Q: What does ML-r²SCAN give for Nb3MnB7 in Cmcm, No. 63?
A: The largest atomic moment is 1.64 μB.

Q: What does ML-r²SCAN give for Ir2Si in I4/mcm, No. 140?
A: The Poisson ratio is 0.333.

Q: What does ML-r2SCAN+rVV10 shifted to the HSE06 gap give for Cs2Na2PaTe4 in C2/m, No. 12?
A: The birefringence at 589 nm is 0.114.

Task: estimate the ML-r2SCAN+U result for Li9SnFe6(PO4)8 in Pm, No. 6.
Answer: largest atomic moment 3.63 μB

Task: estimate the ML-r²SCAN result for LaCoSi3Ir in P-3m1 (remark: probably metallic, and in good metals electrons carry most of the heat).
Answer: minimum lattice thermal conductivity 0.99 W/(m K)

Task: estimate the ML-r²SCAN result for C5H6ClN3O in Pnma, No. 62.
Answer: r2SCAN gap without the coupling 3.51 eV

Task: estimate the ML-r²SCAN result for CuPtAsS2 in Cmc21.
Answer: volume 17.3 Å³ per atom

Q: What does ML-r²SCAN give for Na2BSO4F3 in P-1, No. 2?
A: The electron polaron mass is 1.54 m_e.